Estimated by a model fitted to DFT

cubic TiN(100) on cubic PbSe(100) by surrogate r²SCAN+rVV10 (remark: this method failed a lab check: work of separation) => separation work 0.85 J/m^2
Fm-3m NaCl(100) on P-31m SrSb2O6(10-12) by surrogate r²SCAN+rVV10 => separation work 0.5 J/m^2
trigonal BaMg$_2$Bi$_2$(10$\bar{1}$1) on TiSi2-type RuAl$_2$(111) by surrogate r²SCAN+rVV10 => separation work 1.41 J/m^2
orthorhombic Y$_4$C$_5$(100) on wurtz-stannite Cu$_2$MgSiS$_4$(010) by surrogate r²SCAN+rVV10 (remark: this method failed a lab check: work of separation) => separation work 0.99 J/m^2